Estimates, from a fitted model

# ML-estimated Debye θ [kelvins]; ML-estimated bulk modulus [GPa]; ML-estimated shear modulus [gigapascals]
Si0.58Ta0.42 | 480 201 132
NbIrSb | 250 176 60
BaCu0.63In1.37 | 190 35.2 19.6
ORe2 | 410 340 151
Mg2EuAs2 | 310 49.0 37.0
Ta2CrO2 | 400 238 120
Al3Pt | 390 143 64
La0.17Co3.9Cr0.1Sb11.64 | 300 94 60